Machine-learning estimates, not calculations

A zirconium–lanthanum defect pair (Zr_Al–La_Al) in 2H-AlN was studied in ML-predicted DFT-HSE06, where its binding energy Eb (La_Al⁰ + Zr_Al⁺¹ -> (La_Al–Zr_Al)⁺¹, isolated defects minus complex) equals 0.13 eV.

Within surrogate DFT-HSE06, an oxygen–fluorine defect pair (Oᵢ–F_O) in alpha-Al₂O₃ (R3̄c, No. 167) is found to have a binding energy Eb (F_O⁺¹ + Oᵢ⁰ -> (F_O–Oᵢ)⁺¹, isolated defects minus complex) of 0.27 eV.

An indium–gallium defect pair (In_Hf–Ga_Zr) in monoclinic ordered Hf₀.₅Zr₀.₅O₂ (Pc, No. 7) (an ordered alloy) was studied in ML-estimated DFT-HSE06, where its binding energy Eb (Ga_Zr⁰ + In_Hf⁰ -> (Ga_Zr–In_Hf)⁰, isolated defects minus complex) equals 0.82 eV.

Within ML-predicted DFT-HSE06, a vacancy–iodine defect pair (V_Zn–I_O) in zincite (ZnO) is found to have a binding energy Eb (neutral pair from neutral constituents, isolated defects minus complex) of 4.9 eV.

Within ML-predicted DFT-HSE06, a copper–vacancy defect pair (Cuᵢ–V_Te) in zincblende ZnTe is found to have a binding energy Eb (Fermi energy at the valence band edge, isolated defects minus complex) of -0.34 eV.

Within ML-predicted DFT-HSE06, a nickel–lanthanum defect pair (Ni_B–La_B) in hexagonal BN is found to have a binding energy Eb (neutral pair from neutral constituents, isolated defects minus complex) of 1.2 eV.

Within estimated DFT-HSE06, a vacancy–arsenic defect pair (V_O–As_Hf) in m-HfO₂ is found to have a binding energy Eb (neutral pair from neutral constituents, isolated defects minus complex) of 2.53 eV.

A fluorine–boron defect pair (F_C–B_Si) in 4H-SiC was studied in ML-DFT-HSE06, where its binding energy Eb (B_Si⁻¹ + F_C⁺³ -> (B_Si–F_C)⁺², isolated defects minus complex) equals 3.14 eV.